# Learned estimates of DFT results

Calculations on a (100)-oriented surface of IrNi<sub>3</sub> in Pm-3n with ML-r2SCAN+rVV10 yield a vacuum work function of 4.99 eV. With ML-r2SCAN+rVV10 with HSE06 band edges, we obtain for ThO<sub>2</sub>(110) covered by Cu<sub>3</sub>Au(111) an n-type barrier height of 3.48 eV. With ML-r2SCAN meta-GGA, we obtain for FrSbO<sub>3</sub> in R-3 a shear modulus of 23.7 GPa. Calculations on YPbRbCl<sub>6</sub> in P-31c with ML-r2SCAN+rVV10 yield a hole mass of 14.5 m_e. Calculations on a (100)-oriented surface of stannite SnMgCu<sub>2</sub>Se<sub>4</sub> with an ML model of the study of adsorption in HSE06 (starting from r2SCAN's structures) yield a S adsorption energy (HSE06) of 0.19 eV. With ML-r2SCAN meta-GGA, we obtain for a stack with a mixed oxide of germanium (50%) and scandium (50%) between amorphous SiO<sub>2</sub> and amorphous HfO<sub>2</sub> (remark: a learned potential made the glass; this method failed a lab check; the HfO2 is largely crystalline) a ΔV<sub>T</sub> of -0.090 V. With ML-r2SCAN+rVV10, we obtain for amorphous Nb38In13Te49 (remark: a learned potential made the glass) a formation energy per atom (E<sub>form</sub>) of -0.22 eV per atom. Calculations on TaYCa<sub>2</sub>N<sub>4</sub> in C2 with ML-r2SCAN meta-GGA yield a hole mass of 0.77 m_e. With ML-r2SCAN meta-GGA, we obtain for amorphous phosphorus hafnium yttrium oxynitride (Hf/(P+Hf+Y) = 0.36, Y/(P+Hf+Y) = 0.2, N/(N+O) = 0.5) (remark: a learned potential made the glass) a static dielectric constant of 15.1. With ML-r2SCAN meta-GGA, we obtain for the AlN(0001)/Mg<sub>2</sub>Er interface an interfacial energy γ of 1.08 J m-2. Calculations on monoclinic BiVO<sub>4</sub>(010) deposited on AgScSe<sub>2</sub>(0001) with ML-r2SCAN+rVV10 with HSE06 band edges yield a valence-band offset (film minus the substrate) of -2.91 eV. With ML-r2SCAN meta-GGA, we obtain for Ta<sub>3</sub>Ba<sub>8</sub>Rb<sub>2</sub>O<sub>18</sub> in P1 (remark: without LO-TO splitting) a highest Γ-point phonon frequency of 850 cm^-1. Calculations on C<sub>14</sub>H<sub>15</sub>N<sub>3</sub> in P-1 with ML-r2SCAN+rVV10 yield a hole mass of 8.0 m_e. With ML-r2SCAN meta-GGA, we obtain for a (100)-oriented surface of SnAc<sub>2</sub>Ba<sub>2</sub>Se<sub>2</sub>S in Pmma a surface energy σ of 0.44 J m-2. Calculations on Pt/V site exchange in Pt<sub>3</sub>V in Pm-3m (charge: 0) with ML-r2SCAN meta-GGA yield an antisite pair formation energy (nearby sites) of 1.06 eV. Calculations on bilayer WSe<sub>2</sub> with ML-r2SCAN+rVV10 (remark: this method failed a lab check) yield a work of separation W<sub>sep</sub> of 0.350 J m-2.